crystal & space group & functional & interband ε2 (0.75 eV) \\
\hline
VPt5 & Cmmm & ML-DFT (r2SCAN) & 87 \\
hexagonal lanthanum cobalt boride (La3Co11B4) & P6/mmm, no. 191 & ML-DFT (r2SCAN) & 53 \\
Ta4W3Nb & P4/mmm & ML-DFT (r2SCAN) & 23.2 \\
orthorhombic intermetallic LaNi5Zn7 & Imm2, no. 44 & ML-DFT (r2SCAN) & 62 \\
monoclinic intermetallic LaPd2Al8 & C2/m, no. 12 & ML-DFT (r2SCAN) & 48.0 \\
monoclinic Co2HfMoSi2 & P2/m, no. 10 & ML-DFT (r2SCAN) & 39.2 \\
tetragonal magnesium iridium tin boride (Mg2Ir5SnB2) & P4/mbm, no. 127 & ML-DFT (r2SCAN) & 28.2 \\
ScRuGa2 & Cmcm & ML-DFT (r2SCAN) & 36.1 \\
hexagonal Ca3Ge6Pt2Ru3Si & P-62m, no. 189 & ML-DFT (r2SCAN) & 37.0 \\
tetragonal As3Ga5 & P4/mmm, no. 123 & ML-DFT (r2SCAN) & 22.2 \\
Sr2Ge3Sb2AsPd4Au5 & I4/mmm & ML-DFT (r2SCAN) & 38.9 \\
orthorhombic Cu3Na7P7Pt21Si2 & Pmn2_1, no. 31 & ML-DFT (r2SCAN) & 39.3 \\
hexagonal Bi2Ga4SSe & P6_3mc, no. 186 & ML-r2SCAN+rVV10 & 2.97 \\
tetragonal intermetallic YZnAg6 & P4/mmm, no. 123 & ML-DFT (r2SCAN) & 55 \\
orthorhombic molybdenum platinum germanide (MoPtGe) & Pnma, no. 62 & ML-DFT (r2SCAN) & 40.9 \\
orthorhombic La2NiO3SrZn6 & Pmm2, no. 25 & ML-DFT (r2SCAN) & 29.9 \\
tetragonal Au3Ba2Mn6Pd5Sb4 & P4/mmm, no. 123 & ML-r2SCAN+rVV10 & 23.5 \\
hexagonal In10MgPd12PtSr3Y3 & P-6m2, no. 187 & ML-DFT (r2SCAN) & 56 \\
hexagonal chromium ruthenium silicide (Cr2Ru3Si) & P6_3/mmc, no. 194 & ML-DFT (r2SCAN) & 61 \\
Ba6Th3Ta4Cr2Ni3Ge6 & Ibam & ML-DFT (r2SCAN) & 22.2 \\
rhombohedral intermetallic SrIrPt2In4 & R-3m, no. 166 & ML-DFT (r2SCAN) & 31.0 \\
Y5PSe5 & C2/m & ML-r2SCAN+rVV10 & 5.5 \\
tetragonal Ge5In2Ir8La3Pd & P4_2/mmc, no. 131 & ML-DFT (r2SCAN) & 37.8 \\
Ru4Au2Fe & R-3m & ML-DFT (r2SCAN) & 104 \\
tetragonal intermetallic Co3AgZn12 & P4/mmm, no. 123 & ML-DFT (r2SCAN) & 39.4 \\
orthorhombic Ga3MnTc2TlZr7 & Pmm2, no. 25 & ML-DFT (r2SCAN) & 46.1 \\
tetragonal cadmium tin antimonide (CdSnSb2) & P-4m2, no. 115 & ML-r2SCAN+rVV10 & 7.0 \\
orthorhombic intermetallic LiMg3Zn & Cmcm, no. 63 & ML-DFT (r2SCAN) & 55 \\
tetragonal titanium ruthenium oxide (TiRuO4) & I4_1md, no. 109 & ML-r2SCAN+rVV10 & 7.0 \\
tetragonal intermetallic Ba2In4ScAl3 & P-4m2, no. 115 & ML-DFT (r2SCAN) & 32.3 \\
tetragonal intermetallic MnCoRuGa & P4/mmm, no. 123 & ML-DFT (r2SCAN) & 34.9 \\
hexagonal tin gallium arsenide (SnGa2As2) & P6_3/mmc, no. 194 & ML-DFT (r2SCAN) & 6.9 \\